Estimates for ideal, clean interfaces

With surrogate r2SCAN+rVV10, we obtain for Rb2Se(110) on top of Sr2Ta2O7(010) a work of separation (WoS) of 0.75 J/m2.
Calculations on Ta2Ni(110) on top of LaSe(100) with surrogate r2SCAN+rVV10 yield a work of separation (WoS) of 2.63 J/m2.
With surrogate r2SCAN+rVV10, we obtain for Zr5Si3(10-10) on top of KSmS2(10-14) (remark: this method failed a lab check: work of separation) a work of separation (WoS) of 1.51 J/m2.
With surrogate r2SCAN+rVV10, we obtain for InSb(100) on top of ScPdSb(100) a work of separation (WoS) of 1.75 J/m2.
With surrogate r2SCAN+rVV10, we obtain for NbC(100) on top of fcc Co(110) a work of separation (WoS) of 3.04 J/m2.
With surrogate r2SCAN+rVV10, we obtain for TiC(100) on top of Ni2B(110) a work of separation (WoS) of 3.11 J/m2.
Calculations on P42/mnm TaO2(110) on P-3m1 Sb2Te(0001) with surrogate r2SCAN+rVV10 yield a work of separation (WoS) of 0.64 J/m2.
With surrogate r2SCAN+rVV10, we obtain for the interface between Ir(111) and Nb2C(0001) (anti-CdI2 type) (remark: this method has passed no lab check, and failed one on pairs that react) an interfacial cleavage energy of 6.17 J/m2.
With surrogate r2SCAN+rVV10, we obtain for Sb(0001) on top of YAg(111) a work of separation (WoS) of 2.19 J/m2.
Calculations on the interface between Sb(0001) and Li3PO4(110) (lithiophosphate type) with surrogate r2SCAN+rVV10 (remark: this method failed a lab check: a work of adhesion's change between two substrates) yield an interfacial cleavage energy of 0.24 J/m2.
Calculations on YPt2(110) on top of LaZn(100) with surrogate r2SCAN+rVV10 yield a work of separation (WoS) of 3.31 J/m2.
Calculations on HfIr3(100) on top of Ge(110) with surrogate r2SCAN+rVV10 (remark: this method failed a lab check: work of separation) yield a work of separation (WoS) of 4.41 J/m2.
Calculations on Hf2Te(001) on top of HfSiS(001) with surrogate r2SCAN+rVV10 yield a work of separation (WoS) of 0.88 J/m2.
Calculations on Cu3Al(021) on top of Cu3Ge(001) with surrogate r2SCAN+rVV10 yield a work of separation (WoS) of 3.11 J/m2.
With surrogate r2SCAN+rVV10, we obtain for the interface between Zr(0001) and PdSi(011) (MnP type) (remark: this method has passed no lab check, and failed one on pairs that react) an interfacial cleavage energy of 3.76 J/m2.
Calculations on Hf5Si3(10-11) on top of Ta(110) with surrogate r2SCAN+rVV10 yield a work of separation (WoS) of 3.93 J/m2.